Machine-learning estimates, not calculations

A Sn–Co defect pair (Sn_Ga–Co_i) in beta-gallia was studied in ML-HSE06, where its complex binding energy (Fermi level at the host's own trapped hole's level, positive = bound) equals -1 eV.
Migration of the Ta interstitial in gallium monoarsenide (+1 charge state) was studied in ML-r²SCAN, where its migration barrier equals 1.58 eV.
A B–Cl defect pair (B_C–Cl_i) in 4H-carborundum [P63mc] was studied in estimated HSE06, where its complex binding energy (B_C^{-} + Cl_i^{+} ⇌ (B_C-Cl_i)^{0}, positive = bound) equals 1.45 eV.
Within ML-predicted HSE06, an As–W defect pair (As_N–W_Al) in aluminium nitride (remark: shallow levels aren't counted) is found to have a charge-state transition level (+/0) under the CBM of 1.75 eV.
A Be–Be defect pair (Be_i–Be_i) in zinc monoxide was studied in estimated HSE06, where its complex binding energy (Be_i^{2+} + Be_i^{2+} ⇌ (Be_i-Be_i)^{4+}, positive = bound) equals -1.54 eV.
A Be–S defect pair (Be_Hf–S_O) in hafnium dioxide [Pca21] was studied in ML-HSE06, where its complex binding energy (Be_Hf^{2-} + S_O^{4+} ⇌ (Be_Hf-S_O)^{2+}, positive = bound) equals 4.62 eV.
P on O's site next to interstitial Mg in MgO [Fm-3m] was studied in estimated HSE06 (remark: shallow levels aren't counted), where its charge-state transition level (+/-) under the CBM equals 0.26 eV.
Within ML-estimated HSE06, C on O's site next to F on O's site in rutile TiO2 [P42/mnm] is found to have a complex binding energy (Fermi level in the middle of the gap, positive = bound) of -0.19 eV.
Within ML-HSE06, Ba on In's site next to Ga on O's site in bixbyite In2O3 [Ia-3] (remark: shallow levels aren't counted) is found to have a charge-state transition level (2+/0) referenced to the VBM of 2.39 eV.
A S–Zn defect pair (S_O–Zn_Al) in alpha-aluminium oxide [R-3c] was studied in estimated HSE06 (remark: shallow levels aren't counted), where its charge-state transition level (5+/3+) referenced to the VBM equals 0.23 eV.
An As–Hf defect pair (As_B–Hf_B) in zinc-blende boron monoarsenide was studied in ML-HSE06, where its complex binding energy (Fermi level at the conduction band minimum, positive = bound) equals 0.23 eV.
A Sc–Sn defect pair (Sc_Ca–Sn_Ca) in calcium difluoride [Fm-3m] was studied in ML-predicted HSE06, where its complex binding energy (Sc_Ca^{+} + Sn_Ca^{0} ⇌ (Sc_Ca-Sn_Ca)^{+}, positive = bound) equals 0.22 eV.
Within surrogate HSE06, a Cl–F defect pair (Cl_S–F_S) in 2H-molybdenum(IV) sulfide [P63/mmc] is found to have a complex binding energy (Fermi level at the valence band maximum, positive = bound) of -0.12 eV.
Within ML-predicted HSE06, a F–N defect pair (F_Te–N_i) in cadmium(II) telluride (remark: shallow levels aren't counted) is found to have a charge-state transition level (+/0) referenced to the VBM of 0.19 eV.
Migration of the Ge interstitial in tin(II) oxide [P4/nmm] (tetragonal, neutral) was studied in ML-estimated r²SCAN, where its migration barrier equals 0.74 eV.
Within estimated HSE06, a N–Sn defect pair (N_O–Sn_Y) in cubic yttrium(III) oxide [Ia-3] (remark: shallow levels aren't counted) is found to have a charge-state transition level (0/2-) referenced to the VBM of 4.43 eV.